Properties predicted by machine learning for known or invented materials (not first-principles results).

- GaSb0.6875As0.3125–Al0.8125In0.1875P heterointerface on a (001) Al0.6875Ga0.3125As substrate: ML-HSE06 + SOC (remark: this method failed a lab check) hole barrier from the first layer into the second 1.7 eV
- Ga0.5In0.5As–aluminum phosphide heterointerface on a (110) GaP substrate: ML-HSE06 + SOC (remark: this method failed a lab check) hole barrier from the first layer into the second 1.5 eV